Compound; Space group; System; Method; Remark; Result
Co₂Si in contact with Si(001), with interfacial Ir; -; -; ML-r²SCAN; -; specific interfacial energy 0.46 J m-2
monoclinic Ag₂HgSnTe₃S; Cm; N-for-Te substitution (NTe); ML-DD-RSH-CAM; further charges may be stable; ε(+1/0) − E_v 0.01 eV